Surrogate-model predictions

CuAl(001) [C2/m]/SrMg$_2$Bi$_2$(0001) [P$\bar{3}$m1] by ML-r²SCAN+rVV10 (remark: this method failed a lab check: work of separation) => work of separation 1.5 J/m²
Ir$_2$Si(010) [Pnma]/NaI(100) [Fm$\bar{3}$m] by ML-r²SCAN+rVV10 (remark: this method failed a lab check: work of separation) => work of separation 0.6 J/m²
CoAl(100) [Pm$\bar{3}$m]/CoAl$_2$O$_4$(110) [Fd$\bar{3}$m] by ML-r²SCAN+rVV10 (remark: this method failed a lab check: work of separation) => work of separation 2.4 J/m²
ZnAl$_2$Te$_4$(100) [I$\bar{4}$]/Cu$_2$CdSiTe$_4$(001) [I$\bar{4}$2m] by ML-r²SCAN+rVV10 => work of separation 0.3 J/m²
Pm-3m YPd3(111) on Fm-3m Ir(100) by ML-r²SCAN+rVV10 => work of separation 4.1 J/m²
Ir$_2$P(110) [Fm$\bar{3}$m]/Pd$_4$S(100) [P$\bar{4}$2$_1$c] by ML-r²SCAN+rVV10 => work of separation 3.4 J/m²
TiO(001) [C2/m]/TiAl$_3$(112) [I4/mmm] by ML-r²SCAN+rVV10 => work of separation 2.3 J/m²
Ti$_4$O$_5$(100) [I4/m]/BaMoO$_4$(101) [I4$_1$/a] by ML-r²SCAN+rVV10 (remark: this method failed a lab check: work of separation) => work of separation 1.4 J/m²
Fm-3m Rh(100) on Fm-3m TmN(100) by ML-r²SCAN+rVV10 (remark: this method failed a lab check: work of separation) => work of separation 2.8 J/m²
Pnnm CaBr2(110) on P63mc BeO(10-10) by ML-r²SCAN+rVV10 => work of separation 0.3 J/m²
Pmmn Ag3Sn(001) on R-3m KLuS2(10-11) by ML-r²SCAN+rVV10 (remark: this method failed a lab check: work of separation) => work of separation 0.5 J/m²
VRh$_3$(100) [Pm$\bar{3}$m]/Pb(110) [Fm$\bar{3}$m] by ML-r²SCAN+rVV10 => work of separation 2.8 J/m²